At the ML-HSEsol level, the lanthanum yttrium tantalum oxide La$_{2}$YTa$_{3}$O$_{12}$ in C2/c, No. 15 shows a total (electronic + ionic) dielectric constant of 19.4.
According to ML-r2SCAN meta-GGA, SiGe(100) with a Ti$_{2}$Ga$_{3}$ overlayer has a γ$_{int}$ of 0.82 J m⁻².
According to ML-r2SCAN meta-GGA, the yttrium titanium nitride Y$_{3}$TiN$_{4}$ in C2/m, No. 12 has a bulk resistivity at room temperature of 33.5 micro-ohm cm.
At the ML-r2SCAN meta-GGA level, V$_{N}^{0}$ in Bi$_{2}$PN in C2, No. 5 (μ_N at the N-rich limit) shows a formation energy of 1.22 eV.